Machine-learning estimates, not calculations

{"compound": "Fm3̄m calcium (111) on P6/mmm ytterbium disilicide (101̄1)", "method": "surrogate r2SCAN+rVV10", "work per unit area to separate the interface into two free surfaces [J/m^2]": 1.47}
{"compound": "Pm3̄m ruthenium aluminide (100) on I4/mcm Hf₂Ge (211)", "method": "surrogate r2SCAN+rVV10", "work per unit area to separate the interface into two free surfaces [J/m^2]": 5.4}
{"compound": "P6̄m2 molybdenum monocarbide (101̄0) on Immm Ti₃B₄ (001)", "method": "surrogate r2SCAN+rVV10", "work per unit area to separate the interface into two free surfaces [J/m^2]": 4.87}
{"compound": "P6₃/mmc magnesium (0001) on Pnma iron carbide (110)", "method": "surrogate r2SCAN+rVV10", "work per unit area to separate the interface into two free surfaces [J/m^2]": 2.04}
{"compound": "P6₃mc aluminum nitride (112̄0) on R3̄ manganese titanate (011̄2)", "method": "surrogate r2SCAN+rVV10", "work per unit area to separate the interface into two free surfaces [J/m^2]": 3.12}
{"compound": "P2₁/c lanthanum tantalate (001) on P2₁/c tricalcium tungstate (010)", "method": "surrogate r2SCAN+rVV10", "work per unit area to separate the interface into two free surfaces [J/m^2]": 1.71}
{"compound": "R-3m CuRhO2(10-14) on I4/mmm Bi2O2Se(112)", "method": "surrogate r2SCAN+rVV10", "work per unit area to separate the interface into two free surfaces [J/m^2]": 1.04}
{"compound": "Cmcm YGe₃ (010) on P6/mmm SrPd₅ (101̄0)", "method": "surrogate r2SCAN+rVV10", "work per unit area to separate the interface into two free surfaces [J/m^2]": 3.62}
{"compound": "I4/mmm molybdenum disilicide (110) on F4̄3m cadmium selenide (111)A", "method": "surrogate r2SCAN+rVV10", "remark": "this method failed a lab check: work of separation", "work per unit area to separate the interface into two free surfaces [J/m^2]": 1.18}
{"compound": "I4/mcm Mo2B(211) on Fd-3m PrPt2(110)", "method": "surrogate r2SCAN+rVV10", "work per unit area to separate the interface into two free surfaces [J/m^2]": 3.65}
{"compound": "P6₃/mmc Pt₂Si₃ (0001) on P6₃/mmc thallium (101̄0)", "method": "surrogate r2SCAN+rVV10", "work per unit area to separate the interface into two free surfaces [J/m^2]": 1.41}
{"compound": "P63/mmc Re(10-11) on P-3m1 SrMg2Bi2(0001)", "method": "surrogate r2SCAN+rVV10", "remark": "this method failed a lab check: work of separation", "work per unit area to separate the interface into two free surfaces [J/m^2]": 1.86}